Machine-learning estimates for known or invented materials (not calculations).

Within ML-r2SCAN+rVV10, rhombohedral BaCaBiAt [R3m] is found to have an estimated lowest direct bandgap including spin-orbit interaction of 0.93 eV.
rhombohedral Ca4TeSeS2 [R-3m] was studied in ML-r2SCAN+rVV10, where its estimated lowest direct bandgap including spin-orbit interaction equals 2.14 eV.
Within ML-HSE06, trigonal palladium thorium sulfide PdThS2 [P3m1] is found to have an estimated lowest direct bandgap including spin-orbit interaction of 2.27 eV.
Within ML-HSE06, monoclinic disodium tellurite (Na2TeO3) [P2_1/c] is found to have an estimated lowest direct bandgap including spin-orbit interaction of 4.45 eV.
monoclinic Al4As2Se3 [P2_1] was studied in ML-HSE06, where its estimated lowest direct bandgap including spin-orbit interaction equals 2.55 eV.
orthorhombic Tl3VSe2S2 [Fmm2] was studied in ML-HSE06, where its estimated lowest direct bandgap including spin-orbit interaction equals 1.95 eV.
Within ML-HSE06, cubic potassium mercury zinc fluoride K2HgZnF6 [Fm-3m] is found to have an estimated lowest direct bandgap including spin-orbit interaction of 4.26 eV.
Within ML-HSE06, rhombohedral GaLa2IO6 [R3] is found to have an estimated lowest direct bandgap including spin-orbit interaction of 3.20 eV.
Within ML-HSE06, orthorhombic Ag2CdGeS2Se2 [Fmm2] is found to have an estimated lowest direct bandgap including spin-orbit interaction of 1.10 eV.
Within ML-HSE06, tetragonal beryllium tin telluride Be2SnTe4 [P-42m] is found to have an estimated lowest direct bandgap including spin-orbit interaction of 0.34 eV.
tetragonal Cs2SeBr4Cl2 [I4/mmm] was studied in ML-r2SCAN+rVV10, where its estimated lowest direct bandgap including spin-orbit interaction equals 2.20 eV.
Within ML-HSE06, ThI2Cl2 [C2/m] is found to have an estimated lowest direct bandgap including spin-orbit interaction of 3.54 eV.
Within ML-r2SCAN+rVV10, monoclinic lithium thallium erbium chloride LiTlErCl5 [C2/c] (remark: 4f levels left out) is found to have an estimated lowest direct bandgap including spin-orbit interaction of 4.62 eV.
Within ML-r2SCAN+rVV10, Na2SrPbBr6 [R3] is found to have an estimated lowest direct bandgap including spin-orbit interaction of 3.57 eV.
orthorhombic potassium zinc rhodium fluoride KZnRhF6 [Imma] was studied in ML-r2SCAN, where its estimated lowest direct bandgap including spin-orbit interaction equals 1.72 eV.
Within ML-HSE06, monoclinic ordered Cs0.2Na0.8Br [C2/m] is found to have an estimated lowest direct bandgap including spin-orbit interaction of 5.15 eV.
rhombohedral thallium protactinium chloride TlPaCl6 [R-3] was studied in ML-r2SCAN+rVV10, where its estimated lowest direct bandgap including spin-orbit interaction equals 2.34 eV.
Within ML-HSE06, rhombohedral Rb2SiSe3O12 [R-3m] is found to have an estimated lowest direct bandgap including spin-orbit interaction of 3.45 eV.
Within ML-HSE06, orthorhombic Cs2PoO3 [Cmme] is found to have an estimated lowest direct bandgap including spin-orbit interaction of 4.22 eV.
Within ML-r2SCAN, Zr2Pd2SnGe [Pm] is found to have an estimated lowest direct bandgap including spin-orbit interaction of 0.63 eV.
Ba6TeSe2S3 [C2/m] was studied in ML-r2SCAN+rVV10, where its estimated lowest direct bandgap including spin-orbit interaction equals 2.03 eV.
hexagonal intermetallic NaCaBi [P-62m] was studied in ML-r2SCAN+rVV10, where its estimated lowest direct bandgap including spin-orbit interaction equals 0.29 eV.
monoclinic potassium holmium tungstate (KHoW2O8) [P2/c] was studied in ML-r2SCAN (remark: 4f levels left out), where its estimated lowest direct bandgap including spin-orbit interaction equals 4.03 eV.
Within ML-r2SCAN+rVV10, trigonal Sr6N3IBr2 [P-3m1] is found to have an estimated lowest direct bandgap including spin-orbit interaction of 2.20 eV.